Estimates for ideal, clean interfaces

fluorite-type PrH2(110)/C-type Gd2O3(110) junction by ML-predicted r²SCAN+rVV10 (remark: this method failed a lab check: work of separation) => work of separation 1.9 J m⁻²
tetragonal Cu2HgGeS4(001)/cubic PbS(100) junction by ML-predicted r²SCAN+rVV10 => work of separation 0.5 J m⁻²
β′-TaRu(101)/rhombohedral Al2O3(01-12) junction by ML-predicted r²SCAN+rVV10 (remark: this method failed a lab check: work of separation) => work of separation 2.4 J m⁻²
trigonal PtSe2(0001)/AuCu3-type TmIn3(111) junction by ML-predicted r²SCAN+rVV10 => work of separation 1 J m⁻²
fcc Co(110)/fcc Au(111) junction by ML-predicted r²SCAN+rVV10 => work of separation 3.2 J m⁻²
Fm-3m Au(100) on Cmcm SnSe(010) by ML-predicted r²SCAN+rVV10 (remark: this method failed a lab check: work of separation) => work of separation 1.2 J m⁻²
hexagonal WC(11-20)/rhombohedral AlF3(01-12) junction by ML-predicted r²SCAN+rVV10 (remark: this method failed a lab check: work of separation) => work of separation 0.9 J m⁻²
P6322 Ni3N(10-11) on Cmcm ScSi(111) by ML-predicted r²SCAN+rVV10 => work of separation 3.6 J m⁻²
β-W(111)/rhombohedral RbHoSe2(0001) junction by ML-predicted r²SCAN+rVV10 (remark: this method failed a lab check: work of separation) => work of separation 0.5 J m⁻²
orthorhombic Y3Ge5(010)/cubic ThN(100) junction by ML-predicted r²SCAN+rVV10 => work of separation 1.6 J m⁻²
cubic CuCl(110)/orthorhombic Rh2O3(001) junction by ML-predicted r²SCAN+rVV10 => work of separation 1.1 J m⁻²
P4/nmm InBi(001) on P4/mmm MnAl(001) by ML-predicted r²SCAN+rVV10 => work of separation 1.6 J m⁻²
Zn(0001) on MoB2(01−12) (rhombohedral MoB2 structure) by ML-predicted r²SCAN+rVV10 (remark: this method has passed no lab check, and failed one on pairs that react) => work of separation 2.5 J m⁻²
Au(001)/CeO2(111) (fluorite type) by ML-predicted r²SCAN+rVV10 (remark: this method failed a lab check: a work of adhesion's change between two substrates) => work of separation 0.8 J m⁻²
tetragonal FeNi(001)/tetragonal V3B2(201) junction by ML-predicted r²SCAN+rVV10 => work of separation 5.3 J m⁻²
cubic HfRu(110)/orthorhombic Ge2ON2(110) junction by ML-predicted r²SCAN+rVV10 (remark: this method failed a lab check: work of separation) => work of separation 2.9 J m⁻²